Rough figures, taken from calculations and perturbed at random

compound & space group & system & functional & remark & result \\
\hline
diamond cubic Si & Fd-3m & N on Si's site next to Se on Si's site & approximate HSE06 hybrid DFT & - & E$_{bind}$ (energy released on pairing) for Fermi energy at mid-gap 2.13 eV \\
HZO & Pc & Ti$_{Hf}$-Al$_{Hf}$ associate, an ordered alloy & approximate HSE06 hybrid DFT & Al_Hf–Ti_Hf(+1) can rearrange into a lower defect; Al_Hf–Ti_Hf can rearrange into a lower defect; the host may rearrange around Al_Hf–Ti_Hf(+1) & E$_{c}$ − ε(+/0) 5.22 eV \\